ML estimates for real and hypothetical materials:

1. RbNaUCl6 (rubidium sodium uranium chloride) [P-31c]: ML-r²SCAN+rVV10 conduction-band effective mass 40 m0
2. MnSn2Pb4SbO13 [P21], (110) slab: ML-r2SCAN meta-GGA E_surf 0.9 J m-2
3. MnFeV2O8 (manganese iron vanadium oxide) [P63mc], (10-10) slab: ML-r2SCAN meta-GGA ionisation energy 7.0 eV
4. Bi2O2Te(103)/BaZrO3(110): ML-r²SCAN+rVV10 with HSE06 band edges Ev(film) - Ev(substrate) 2.5 eV
5. Hg2CuBS4 [I-4]: ML-r2SCAN meta-GGA average lattice thermal conductivity κL at 300 K without isotope scattering (Boltzmann transport equation, r2SCAN) 0.8 W/m-K
6. Ca6AsP2Cl3 [C2/m]: ML-HSE06 hybrid DFT predicted band-gap energy 2.2 eV
7. K3SbS4 (potassium thioantimonate) [I-42m], potassium-site vacancy (V_K): ML-r²SCAN with HSE06 band edges (remark: further charges may be stable) charge-state transition level (−/0) referenced to the VBM 1.0 eV
8. a-Fe0.47Ge0.33S0.2: ML-r²SCAN+rVV10 (remark: a learned potential made the glass) E_form 0.0 eV per atom
9. La2Cu7Ga3 [P2/m]: ML-r2SCAN meta-GGA electrical resistivity at 300 K 25 μΩ cm
10. La2Rh3Al5 [Ibam]: ML-r2SCAN meta-GGA ΔEf -0.9 eV per atom
11. SrAg2Se2 (strontium silver selenide) [R-3m]: ML-r2SCAN meta-GGA hole effective mass 0.6 m0
12. a-Si0.86Ti0.1Al0.04Ox: ML-r²SCAN+rVV10 (remark: a learned potential made the glass) Young's modulus (Y) 65 GPa
13. Au2Se4O11 [C2/c], copper interstitial (Cu_i): ML-r²SCAN with HSE06 band edges (remark: further charges may be stable) charge-state transition level (0/+) referenced to the VBM 2.2 eV
14. Ge/GaAs0.625P0.375 on In0.125Ga0.875P(001): ML-HSE06 with spin–orbit coupling (remark: this method failed a lab check) Ec(second layer) - Ec(first layer) 0.2 eV
15. amorphous Sc60As37Mg3 oxynitride with 16% N: ML-r2SCAN meta-GGA (remark: a learned potential made the glass) E_form -2.7 eV per atom
16. intermetallic AgPb4 [Ccce]: ML-r2SCAN meta-GGA K0 44 GPa
17. a-SiZrOx (Si:Zr = 94:6): an ML model of a learned potential density (d) 2.3 g/cc
18. monolayer antimonene/AuAl2(111) interface: ML-r²SCAN+rVV10 unrelaxed interfacial cleavage energy 0.9 J m-2
19. Yb4OCl6 [P63mc]: ML-r2SCAN meta-GGA ε_inf 4.2
20. LiRbK2S2O8 [P4/nmm]: ML-r2SCAN meta-GGA ε_inf 2.3
21. La2Ge3N4 [P-421m]: ML-HSE06 hybrid DFT ε_inf 7.6
22. Ag7VTi7LiS16 [P21/c]: ML-r2SCAN meta-GGA average lattice thermal conductivity κL at 300 K without isotope scattering (Boltzmann transport equation, r2SCAN) 0.8 W/m-K
23. Zn2CrS3 [Imm2]: ML-r2SCAN meta-GGA plasma energy 1.7 eV
24. NbO deposited on GaP(001): ML-r²SCAN with HSE06 band edges (remark: this method failed a lab check) barrier height ΦBn 1.2 eV